Mo2ULi2O10 (space group P-1, #2), at 300 kelvin | ML-DFT (r2SCAN) | isotopically pure κph: 1.44 W/m-K
SrHfO3/K0.5Ag0.5NbO3 heterojunction grown on La0.5Y0.5Al0.25Lu0.75O3(001) | an ML model of a dielectric-dependent hybrid + SOC (remark: this method failed a lab check) | band offset VBM(SrHfO3) − VBM(K0.5Ag0.5NbO3): -0.82 eV
1L-Bi2Te3 contacted by Pd(111) | ML-r2SCAN+rVV10 | work per unit area to rigidly separate the interface: 1.86 J/m^2
Ga3Y on amorphous ZrO2 with 4.5 O/nm² between them | ML-DFT (r2SCAN) (remark: a learned potential made the glass) | unrelaxed Wad: 3.27 J/m^2
amorphous Sn35Ga31Zn30S4 oxide | ML-r2SCAN+rVV10 (remark: a learned potential made the glass) | mass per unit volume: 5.82 g/cm3
non-crystalline indium aluminum oxynitride (Al/(In+Al) = 0.17, N/(N+O) = 0.15) | ML-r2SCAN with HSE06's shift (remark: a learned potential made the glass; this method failed a lab check) | estimated Tauc optical gap: 2.10 eV
Au10Pt5Dy3 (space group C2/m, #12), (11-1)-oriented surface | ML-DFT (r2SCAN) | work function: 4.67 eV
Sn6Sb2PSe3 (space group C2/m) | ML-r2SCAN+rVV10 | modulus of rigidity (G): 28.2 GPa